LuZrO4 (space group P2/c), at a temperature of 300 K; ML-r2SCAN+U; cutoff frequency for 50% of the phonon heat transport: 67.7 1/cm
BaCaGa4O8 (space group Imm2), at 300 K; ML-r2SCAN meta-GGA; cutoff frequency for 50% of the phonon heat transport: 49.3 1/cm
LaCa3Sb3 (space group R-3), at a temperature of 300 K; ML-r2SCAN+rVV10; cutoff frequency for 50% of the phonon heat transport: 33.7 1/cm
Ge2S3 (space group Imm2), at a temperature of 300 K; ML-r2SCAN+rVV10; cutoff frequency for 50% of the phonon heat transport: 61.0 1/cm
Ca4MgTe5 (space group R-3m), at a temperature of 300 K; ML-r2SCAN+rVV10; cutoff frequency for 50% of the phonon heat transport: 49.7 1/cm
ZnAl4P4S (space group R3m), at a temperature of 300 K; ML-r2SCAN meta-GGA; cutoff frequency for 50% of the phonon heat transport: 83.3 1/cm
Ba2MgBiAs (space group Cmc21), at a temperature of 300 K; ML-r2SCAN+rVV10; cutoff frequency for 50% of the phonon heat transport: 31.9 1/cm
Rb5Cr3O12Cl (space group P63), at a temperature of 300 K; ML-r2SCAN+U; cutoff frequency for 50% of the phonon heat transport: 26.4 1/cm